## SrZn2MoN4 (space group P-1)
ML-r2SCANh results
heat of formation: -0.58 eV atom⁻¹

## ScFr$_2$F$_5$ (space group P4/mmm)
ML-r2SCAN results
total (electronic + ionic) dielectric constant: 7.7

## ω-hafnium, isolated Cu solute atom
ML-r2SCAN results
ΔH$_{sol}$ (elemental solute reference): 0.66 eV

## film of hexagonal hafnium(0001) on orthorhombic lanthanum borate (011)
ML-r2SCAN+rVV10 with HSE06 band edges results
remark: this method failed a lab check
Φ$_{Bn}$: 1.89 eV

## Na2Ni5Mo4O16Cl4 (space group P-1)
ML-r2SCAN+U results
compression modulus: 58 GPa

## Ru$_8$FeCu$_7$F$_{48}$ (space group Fm$\bar{3}$m)
ML-r2SCAN results
shear modulus μ: 24.0 GPa

## InAs$_{0.875}$P$_{0.125}$/Al$_{0.625}$Ga$_{0.375}$As$_{0.0625}$Sb$_{0.9375}$, strained to Al$_{0.1875}$Ga$_{0.8125}$Sb (001)
ML-HSE06 with spin–orbit coupling results
remark: this method failed a lab check
hole barrier from InAs$_{0.875}$P$_{0.125}$ into Al$_{0.625}$Ga$_{0.375}$As$_{0.0625}$Sb$_{0.9375}$: -0.32 eV

## K$_2$SnO$_3$ (potassium stannate) (space group Pnma), oxygen vacancy, in the growth that favours it most
ML-r2SCAN with HSE06 band edges results
remark: further charges may be stable
formation energy with the Fermi level at midgap: 0.26 eV